Estimates, from a fitted model

ML-estimated shear modulus [GPa]:
Zn₂Ge, 36.2
MoTiPt, 84
B₂AsW₅, 140
Ca₃Mg₅Si₄, 43.5
KNbCoO₄, 35.8